Surrogate-model predictions

{"formula": "bixbyite Sc2O3", "case": "vacancy on the oxygen site beside a beryllium atom occupying a scandium site", "xc": "estimated HSE06", "charge-neutral pair binding energy [eV]": 4.01}
{"formula": "4H-SiC", "case": "Be_Si-K_i complex", "xc": "surrogate HSE06", "pair binding energy (Be_Si(-2) + K_i(+1) → Be_Si–K_i(-1)) [eV]": 1.7}
{"formula": "silicon (Si)", "case": "substitutional Ba neighboring vanadium in an interstitial position", "xc": "estimated HSE06", "E_bind for neutral pair from neutral constituents (positive = bound) [eV]": 1.84}
{"formula": "diamond-cubic Ge", "sg": "Fd-3m", "case": "substitutional Mo on the Ge site in the first coordination shell of Te substituting for Ge", "xc": "surrogate HSE06", "complex binding energy for total charge +1 [eV]": 0.79}
{"formula": "beta-Ga2O3", "case": "As_Ga-S_O complex", "xc": "estimated HSE06", "binding energy for E_F pinned at the host's own trapped hole's level [eV]": -2.03}
{"formula": "monoclinic ZrO2", "case": "substitutional Mg on the Zr site next to the C interstitial", "xc": "surrogate HSE06", "binding energy (positive if they attract) (Mg_Zr(0) + C_i(+4) → Mg_Zr–C_i(+4)) [eV]": 1.17}
{"formula": "zinc-blende BAs", "case": "nitrogen atom occupying an arsenic site paired with sodium in place of one boron atom", "xc": "ML-estimated HSE06", "binding energy (attraction positive) for N_As(0) + Na_B(-2) → N_As–Na_B(-2) [eV]": 1.7}
{"formula": "baddeleyite-type HfO2", "case": "C_O-Cd_Hf pair", "xc": "ML-HSE06", "complex binding energy for total charge -4 [eV]": -1.04}
{"formula": "cubic BN", "case": "nearest-neighbour pair of the C-on-B substitution and substitutional Ge on the B site", "xc": "surrogate HSE06", "energy lowering upon pairing, C_B(-1) + Ge_B(-1) → C_B–Ge_B(-2) [eV]": 1.23}
{"formula": "2H-tungsten(IV) selenide", "sg": "P63/mmc", "case": "cobalt interstitial defect adjacent to a vanadium interstitial defect", "xc": "ML-estimated HSE06 hybrid DFT", "binding energy for Co_i^{+} + vanadium_i^{0} -> (Co_i–vanadium_i)^{+} (energy cost of separating the pair) [eV]": 0.29}
{"formula": "α-SnO", "sg": "P4/nmm", "case": "nearest-neighbour pair of I at a site normally held by O and an interstitial Cu atom", "xc": "estimated HSE06", "neutral-state association energy [eV]": -0.12}
{"formula": "2H-WS2", "case": "substitutional O on the S site and Ti substituting for W on neighbouring sites", "xc": "estimated HSE06", "reaction energy gain for O_S(0) + Ti_W(0) → O_S–Ti_W(0) [eV]": 0.41}